Take the ML-estimated θ_D of Cr2Ir1.99Si0.01O7 to be 613 kelvin.
Take the ML-estimated θ_D of Al2LaNi to be 341 kelvin.
Take the ML-estimated θ_D of SrSnAs to be 206 kelvin.